Machine-learning estimates, not calculations

Within ML-estimated r2SCAN+rVV10, cubic Xe(110) on top of ferroelectric orthorhombic HfO$_2$(110) is found to have a work of separation of 0.3 J/m².
Within ML-estimated r2SCAN+rVV10, I4/mmm Pt2Si(101) on Pnma Mg2SiO4(100) (remark: this method failed a lab check: work of separation) is found to have a work of separation of 0.9 J/m².
Within ML-estimated r2SCAN+rVV10, tetragonal InGaAs$_2$(100) [zincblende (110)] on top of SnSe(010) [Cmcm] is found to have a work of separation of 0.4 J/m².
Within ML-estimated r2SCAN+rVV10, hexagonal Be(10-11) on top of wurtzite-stannite Cu$_2$CdSiSe$_4$(010) (remark: this method failed a lab check: work of separation) is found to have a work of separation of 0.9 J/m².